Estimates from a network trained on simulations for known or invented materials (not first-principles results)

Calculations on tetragonal Sr4PbO5 in I4 with ML-DFT-HSE06 yield an estimated band gap of 3.83 eV.
With ML-GW (G0W0@r2SCAN), we obtain for monoclinic Mg2Cd2TeS3 in C2 an estimated band gap of 3.20 eV.
With ML-DFT-HSE06, we obtain for orthorhombic TlCu3S2 in Pbcn an estimated band gap of 1.21 eV.
Calculations on monoclinic Mg2TeF2 in P21 with ML-DFT-HSE06 yield an estimated band gap of 3.21 eV.
With ML-DFT-HSE06, we obtain for O10H8As2S in P-1 an estimated band gap of 6.21 eV.
Calculations on monoclinic Tl3SbP2Cl12 in C2/c with ML-DFT-HSE06 yield an estimated band gap of 3.59 eV.
Calculations on orthorhombic Pb3SnTe4 in Cmmm with ML-DFT-HSE06 yield an estimated band gap of 0.64 eV.
Calculations on K3LiNb4O12 in P4mm with ML-evGW0 yield an estimated band gap of 3.60 eV.